Surrogate-model predictions (not calculations)

Calculations on the Cd (101̄0)/1L ZrNCl contact with ML-r²SCAN+rVV10 yield a work per unit area to rigidly separate the interface of 0.29 J m-2. Calculations on SrCa₃LuPbTh₈Cu₃Te₆ [I4/mmm, #139] with ML-DFT (PBEsol) yield a bulk modulus B_0 of 62 GPa.